# Approximate values from a learned model for known or invented materials (not first-principles results)

We ran ML-HSE06 + SOC on the InP/AlxGa1−xAs (x = 0.6875) heterojunction grown on In0.125Ga0.875As(001) (remark: this method failed a lab check) and found that its electron barrier from the first layer into the second is 0.48 eV.
When the GaSb/InxAl1−xAs (x = 0.3125) heterojunction grown on GaAs0.3125Sb0.6875(001) is calculated with ML-HSE06 + SOC (remark: this method failed a lab check), the electron barrier from the first layer into the second is -0.14 eV.